Rough figures, taken from calculations and perturbed at random

approximate r2SCAN run on W in Im-3m, Nb migration by the vacancy mechanism, bcc, on W's site, paired with a vacancy of W finished: migration barrier (in all three dimensions) = 1.83 eV